rhombohedral CdB<sub>4</sub>As<sub>4</sub>Se in No. 160 (T = 300 K) was studied in ML-r2SCAN, where its phonon thermal conductivity of the isotopically pure crystal equals 19.7 W m-1 K-1.
rhombohedral potassium thallium sulfide KTlS<sub>2</sub> in No. 166 (T = 300 K) was studied in ML-r2SCAN, where its phonon thermal conductivity of the isotopically pure crystal equals 1.52 W m-1 K-1.
Cs3Al2P3 in C2/m (at 300 K) was studied in ML-r2SCAN+rVV10, where its phonon thermal conductivity of the isotopically pure crystal equals 1.06 W m-1 K-1.
Within ML-r2SCAN, Ba2RhNbO6 in Fm-3m (at 300 K) is found to have a phonon thermal conductivity of the isotopically pure crystal of 9.9 W m-1 K-1.
hexagonal magnesium tungsten molybdenum nitride Mg<sub>3</sub>W<sub>2</sub>Mo<sub>3</sub>N<sub>10</sub> in No. 194 (T = 300 K) was studied in ML-r2SCAN, where its phonon thermal conductivity of the isotopically pure crystal equals 68 W m-1 K-1.
tetragonal CrAlMg<sub>4</sub>Li<sub>2</sub>Se<sub>4</sub>S<sub>4</sub> in No. 75 was studied in ML-r2SCAN+rVV10, where its direction-averaged phonon thermal conductivity of the isotopically pure crystal at 300 K from the Boltzmann transport equation with r2SCAN equals 9.0 W m-1 K-1.
Within ML-r2SCAN+rVV10, triclinic Y<sub>3</sub>CaLi<sub>3</sub>Sr<sub>2</sub>Te<sub>6</sub>Se<sub>3</sub> in No. 2 (T = 300 K) is found to have a phonon thermal conductivity of the isotopically pure crystal of 2.59 W m-1 K-1.
Within ML-r2SCAN+U, triclinic C<sub>8</sub>H<sub>16</sub>Mn<sub>3</sub>N<sub>6</sub>O<sub>16</sub> in No. 2 (T = 300 K) is found to have a phonon thermal conductivity of the isotopically pure crystal of 1.65 W m-1 K-1.
CaLaAgSe3 in Pnma (at 300 K) was studied in ML-r2SCAN, where its phonon thermal conductivity of the isotopically pure crystal equals 1.04 W m-1 K-1.
tetragonal mercury chromium sulfide HgCr<sub>5</sub>S<sub>8</sub> in No. 119 (T = 300 K) was studied in ML-r2SCAN, where its phonon thermal conductivity of the isotopically pure crystal equals 3.9 W m-1 K-1.
orthorhombic cesium dysprosium copper sulfide CsDy<sub>2</sub>Cu<sub>3</sub>S<sub>5</sub> in No. 36 (T = 300 K) was studied in ML-r2SCAN+rVV10, where its phonon thermal conductivity of the isotopically pure crystal equals 1.41 W m-1 K-1.
Within ML-r2SCAN, tetragonal ordered Sr<sub>0.8</sub>Ba<sub>0.2</sub>F<sub>2</sub> in No. 87 (T = 300 K) is found to have a phonon thermal conductivity of the isotopically pure crystal of 5.0 W m-1 K-1.